These calculated values have been blurred a little, so none is exact

We ran approximate HSE06 hybrid DFT on interstitial copper neighboring scandium substituting for hafnium in monoclinic HfO2 (space group P21/c) and found that its charge-state transition level (2+/+) referenced to the VBM is 0.28 eV.